Surrogate-model predictions

Cu at the Al position paired with Si at the Al position in α-aluminum oxide was studied in ML-predicted DFT-HSE06, where its binding energy (positive if they attract) (Cu_Al(-2) + Si_Al(+1) → Cu_Al–Si_Al(-1)) equals 1.18 eV. P at the O position paired with Y at the Si position in α-quartz silica was studied in surrogate DFT-HSE06, where its binding energy (positive if they attract) (between neutral defects) equals 3.41 eV. K at the Ga position paired with a Cu interstitial in wurtzite gallium nitride [P6_3mc, No. 186] was studied in surrogate DFT-HSE06, where its binding energy (positive if they attract) (K_Ga(0) + Cu_i(+2) → K_Ga–Cu_i(+2)) equals 0.84 eV. Sr on Hf's site next to Ti on Hf's site in HfZrO4 [Pc] (an ordered alloy) was studied in ML-predicted DFT-HSE06, where its binding energy (positive if they attract) (Sr_Hf(-2) + Ti_Hf(-2) → Sr_Hf–Ti_Hf(-4)) equals -0.52 eV. Within ML-predicted DFT-HSE06, As at the N position paired with As at the Si position in sinoite (disilicon dinitride oxide) is found to have a binding energy (positive if they attract) (As_N(0) + As_Si(-1) → As_N–As_Si(-1)) of 1.16 eV. Ba at the W position paired with Sc at the W position in tungstenite (tungsten disulfide) [P6_3/mmc, No. 194] was studied in ML-predicted DFT-HSE06, where its binding energy (positive if they attract) (Ba_W(0) + Sc_W(-1) → Ba_W–Sc_W(-1)) equals 0.99 eV. A vacancy of As next to interstitial vanadium (V, which isn't a vacancy) in zinc-blende GaAs [F-43m] was studied in surrogate DFT-HSE06, where its binding energy (positive if they attract) (v_As(0) + vanadium_i(+1) → v_As–vanadium_i(+1)) equals 1.69 eV. Lu on Si's site next to P on Si's site in diamond cubic Si [Fd-3m] was studied in ML-DFT-HSE06, where its binding energy (positive if they attract) (between neutral defects) equals 1.76 eV.